According to ML-r2SCAN meta-GGA, a neutral bismuth monovacancy in tetragonal SnY4AgAlBi in #127 (Bi-rich) has an E_f of 3.24 eV.